# Learned estimates of DFT results for possibly hypothetical materials

ML-r2SCAN+rVV10 predicts that Na2Ni3Se4 (Fmmm) (remark: without LO-TO splitting) has a highest optical phonon frequency at Γ of 300 cm^-1.

ML-r2SCAN+U predicts that KMgCl3 (Pna2_1) (remark: without LO-TO splitting) has a highest optical phonon frequency at Γ of 346 cm^-1.

ML-r2SCAN+rVV10 gives ordered Zn0.25Cd0.75Te (I-42m) (remark: without LO-TO splitting) a highest optical phonon frequency at Γ of 172 cm^-1.

ML-r2SCAN0 predicts that Ba2Ge3O8 (C2/m) (remark: without LO-TO splitting) has a highest optical phonon frequency at Γ of 741 cm^-1.

ML-r²SCAN predicts that KNaCdSnP2 (P6_3/mmc) (remark: without LO-TO splitting) has a highest optical phonon frequency at Γ of 304 cm^-1.

ML-r2SCAN+rVV10 gives Fr2Pd3Te4 (P-1) (remark: without LO-TO splitting) a highest optical phonon frequency at Γ of 201 cm^-1.

ML-r²SCAN predicts that Sr3CaSi4O12 (C2) (remark: without LO-TO splitting) has a highest optical phonon frequency at Γ of 1079 cm^-1.

ML-r²SCAN gives Rb4CdV5O15Cl (P4) (remark: without LO-TO splitting) a highest optical phonon frequency at Γ of 1038 cm^-1.

ML-r²SCAN predicts that Fe4CoB2P (I4/mcm) (remark: without LO-TO splitting) has a highest optical phonon frequency at Γ of 632 cm^-1.

ML-HSE06 predicts that Ac2BeZrO6 (P21/c) (remark: without LO-TO splitting) has a highest optical phonon frequency at Γ of 779 cm^-1.

ML-r²SCAN predicts that Zn3CrN4 (Pmn2_1) (remark: without LO-TO splitting) has a highest optical phonon frequency at Γ of 845 cm^-1.

ML-r2SCAN+rVV10 gives Sr5Sb3I (I4/mcm) (remark: without LO-TO splitting) a highest optical phonon frequency at Γ of 183 cm^-1.

ML-r²SCAN gives Mg2GaTaO6 (P2_1/c) (remark: without LO-TO splitting) a highest optical phonon frequency at Γ of 821 cm^-1.

ML-r2SCAN+U predicts that VCr3Sb4O16 (P3m1) (remark: without LO-TO splitting) has a highest optical phonon frequency at Γ of 806 cm^-1.

ML-r2SCAN+U gives AgNiCoO4 (Pbcm) (remark: without LO-TO splitting) a highest optical phonon frequency at Γ of 679 cm^-1.

ML-r2SCAN+U gives La2FeAlO6 (R-3) (remark: without LO-TO splitting) a highest optical phonon frequency at Γ of 735 cm^-1.